Calculated results with some random noise added

Within approximate DFT-HSE06, the Al_Hf–Zr_Hf complex in polar orthorhombic hafnium dioxide in Pca21 is found to have an ε(+/0) − E_v of 0.39 eV.